# Surrogate-model predictions (not calculations)

We ran ML-r2SCAN with HSE06 band edges on Re2P on α-Ga2O3(0001) (remark: this method failed a lab check) and found that its electron barrier is 1.5 eV.